Estimates from a network trained on simulations for real and hypothetical materials (not simulated directly).

We ran ML-r²SCAN+rVV10 on hexagonal NbSe2(0001) grown on orthorhombic PdF4(110) (remark: this method failed a lab check) and found that its work of separation is 0.59 J/m2.
When hexagonal ZrB2(0001) grown on rhombohedral GeTe(11-20) is calculated with ML-r²SCAN+rVV10 (remark: this method failed a lab check), the work of separation is 3.04 J/m2.